Surrogate-model predictions

We ran estimated r²SCAN+rVV10 on P-3m1 SrMg2As2(10-11) with an Im-3m Fe(100) overlayer (remark: this method failed a lab check: work of separation) and found that its separation work is 1.25 J m⁻².
We ran estimated r²SCAN+rVV10 on I-42m NiSi3P4(100) with a Cmcm MgTi2O5(110) overlayer and found that its separation work is 0.72 J m⁻².
We ran estimated r²SCAN+rVV10 on Fm-3m PtSn2(110) on Fm-3m NbN(100) and found that its separation work is 1.42 J m⁻².
When P-3m1 Ta2C(0001) with an I4/m Nb5Se4(110) overlayer is calculated with estimated r²SCAN+rVV10, the separation work is 2.62 J m⁻².
We ran estimated r²SCAN+rVV10 on R-3m RbSmO2(10-14) with an I4/mmm VNi3(112) overlayer (remark: this method failed a lab check: work of separation) and found that its separation work is 1.29 J m⁻².
When I4/mmm Pt2Si(101) with a R-3m Bi(0001) overlayer is calculated with estimated r²SCAN+rVV10, the separation work is 1.19 J m⁻².
When P2_1/m Nb2Se3(10-1) with a Fm-3m Th(100) overlayer is calculated with estimated r²SCAN+rVV10, the separation work is 1.8 J m⁻².
When I4/mcm Ta2B(101) with a Pm-3m MgAg(110) overlayer is calculated with estimated r²SCAN+rVV10, the separation work is 2.77 J m⁻².
When I4/mmm Ba2PbO4(112) with an I4/mcm Cr5B3(112) overlayer is calculated with estimated r²SCAN+rVV10 (remark: this method failed a lab check: work of separation), the separation work is 3.53 J m⁻².
When Pnma Pt2Ge3(100) on Fm-3m Li2Te(110) is calculated with estimated r²SCAN+rVV10 (remark: this method failed a lab check: work of separation), the separation work is 0.97 J m⁻².
When P6/mmm TaB2(10-11) with a Pm-3m AuZn(100) overlayer is calculated with estimated r²SCAN+rVV10, the separation work is 2.43 J m⁻².
When Pm-3m SrTl(111) with a Fm-3m Fe3Si(110) overlayer is calculated with estimated r²SCAN+rVV10, the separation work is 1.74 J m⁻².
We ran estimated r²SCAN+rVV10 on Pca2_1 HfO2(100) with a C2/c BiVO4(010) overlayer and found that its separation work is 2.32 J m⁻².
When P6_222 NbSi2(0001) with a P6/mmm TaB2(0001) overlayer is calculated with estimated r²SCAN+rVV10, the separation work is 5.2 J m⁻².
When W(110) in contact with rutile-structured MgF2(110) is calculated with estimated r²SCAN+rVV10 (remark: this method failed a lab check: a work of adhesion's change between two substrates), the ideal work of separation (W_sep) is 0.78 J m⁻².
When Fm-3m KCl(100) with a P6_3/mmc Co(0001) overlayer is calculated with estimated r²SCAN+rVV10 (remark: this method failed a lab check: work of separation), the separation work is 0.43 J m⁻².